Estimates, from a fitted model

# ML-estimated Poissons ratio; ML-estimated Debye temperature [kelvin]; ML-estimated volume per atom [Å³]
Dy₁.₅₅Ho₁.₄₅NbO₇, 0.27 433 13.17
AlBr2.9I0.1, 0.29 115 34.2